Output of a DFT surrogate for real and hypothetical materials (not first-principles results)

Calculations on a Pd interstitial in V2Pd3Se8 in Pbam (growth conditions most conducive to defect formation) with ML-r2SCAN with HSE06 band edges (remark: further charges may be stable) yield a defect formation energy with EF halfway between the VBM and CBM of 0.58 eV.
With ML-r2SCAN+rVV10 with HSE06 band edges, we obtain for substitutional O on the Se site in TeSe in P1 (growth conditions most conducive to defect formation) (remark: further charges may be stable) a defect formation energy with EF halfway between the VBM and CBM of 1.18 eV.
With an ML model of the study of a defect (r2SCAN, against HSE06's band edges), we obtain for substitutional Fe on the Ga site in Ga2GeS in I-42d (remark: further charges may be stable) a mid-gap defect formation energy in the most favourable chemical-potential limit of 1.73 eV.
Calculations on a Li interstitial in PtO2 in Pnma (growth conditions most conducive to defect formation) with ML-r2SCAN with HSE06 band edges (remark: further charges may be stable) yield a defect formation energy with EF halfway between the VBM and CBM of 1.35 eV.
Calculations on substitutional As on the Ge site in BaMgGe in Pnma (growth conditions most conducive to defect formation) with ML-r2SCAN with HSE06 band edges (remark: further charges may be stable) yield a defect formation energy with EF halfway between the VBM and CBM of 0.16 eV.
With ML-r2SCAN with HSE06 band edges, we obtain for substitutional O on the P site in Be2Ge2AsP3 in C2 (growth conditions most conducive to defect formation) (remark: further charges may be stable) a defect formation energy with EF halfway between the VBM and CBM of 3.65 eV.
With ML-r2SCAN with HSE06 band edges, we obtain for a Ca interstitial in CaSiO3 in P31c (growth conditions most conducive to defect formation) (remark: further charges may be stable) a defect formation energy with EF halfway between the VBM and CBM of 1.54 eV.
Calculations on a Hg antisite on the Al site in Al3Cu3Hg6Te8S4 in I-42m (growth conditions most conducive to defect formation) with ML-r2SCAN with HSE06 band edges (remark: further charges may be stable) yield a defect formation energy with EF halfway between the VBM and CBM of 0.39 eV.